Task: estimate the ML-DFT (r2SCAN) result for amorphous Si₀.₆₂Mg₀.₃₈O₀.₈₁N₀.₅₄ (remark: a learned potential made the glass).
Answer: predicted band gap Eg including band-tail states 3.3 eV

Q: What does ML-hybrid DFT (HSE06) give for amorphous As₄₄Ga₇Te₄₉ (remark: a learned potential made the glass)?
A: The predicted band gap excluding tail states is 1.4 eV.

Q: What does ML-hybrid DFT (HSE06) give for amorphous Ge₃₆Si₁₄As₇Te₁₉S₂₄ (remark: a learned potential made the glass)?
A: The predicted band gap excluding tail states is 1.7 eV.

Task: estimate the ML-r2SCAN+D3 result for amorphous As₄₅Ge₁₄Te₄₁ (remark: a learned potential made the glass).
Answer: predicted band gap excluding tail states 1.1 eV

Q: What does ML-hybrid DFT (HSE06) give for amorphous Sr₀.₄₉Si₀.₃₃Sc₀.₁₈O₀.₈₃₂N₀.₃₉₂ (remark: a learned potential made the glass)?
A: The predicted band gap Eg including band-tail states is 3.4 eV.

Q: What does ML-DFT (r2SCAN) give for amorphous Si₀.₇₈Ta₀.₂₂O₁.₂₁₃N₀.₅₉₈ (remark: a learned potential made the glass)?
A: The predicted band gap Eg including band-tail states is 2.4 eV.

Task: estimate the ML-DFT (r2SCAN) result for amorphous Si63Al28Ta9 oxide (remark: a learned potential made the glass).
Answer: predicted band gap Eg including band-tail states 4.1 eV

Q: What does ML-hybrid DFT (HSE06) give for amorphous As₄₉Ge₇Se₄₄ (remark: a learned potential made the glass)?
A: The predicted band gap excluding tail states is 2.0 eV.